Surrogate-model predictions

{"formula": "Ir4Si5(10-1) (P2_1/m)/BaSnF6(11-20) (R-3) stack", "xc": "ML-estimated r2SCAN+rVV10", "remark": "this method failed a lab check: work of separation", "work of separation [J/m²]": 0.51}
{"formula": "Ir2P(111) (Fm-3m)/Zr3AlN(001) (Cmcm) stack", "xc": "ML-estimated r2SCAN+rVV10", "work of separation [J/m²]": 4.06}
{"formula": "AlGaN2(010) (Pmc2_1) [wurtzite (10-10)]/Pb2O3(10-1) (P2_1/c) stack", "xc": "ML-estimated r2SCAN+rVV10", "work of separation [J/m²]": 1.45}
{"formula": "Ti2InN(0001) (P6_3/mmc)/NaLuS2(10-14) (R-3m) stack", "xc": "ML-estimated r2SCAN+rVV10", "remark": "this method failed a lab check: work of separation", "work of separation [J/m²]": 1.65}
{"formula": "ZrIr3(110) (Pm-3m)/OsAl2(101) (I4/mmm) stack", "xc": "ML-estimated r2SCAN+rVV10", "remark": "this method failed a lab check: work of separation", "work of separation [J/m²]": 4.91}
{"formula": "I4/m Zr5Te4(100) on R3m InSe(0001)", "xc": "ML-estimated r2SCAN+rVV10", "remark": "this method failed a lab check: work of separation", "work of separation [J/m²]": 0.23}
{"formula": "P4/mbm Hf3Ge2(100) on Fm-3m KH(110)", "xc": "ML-estimated r2SCAN+rVV10", "remark": "this method failed a lab check: work of separation", "work of separation [J/m²]": 1.02}
{"formula": "InP(110) (F-43m)/Bi2GeTe4(0001) (R-3m) stack", "xc": "ML-estimated r2SCAN+rVV10", "work of separation [J/m²]": 0.23}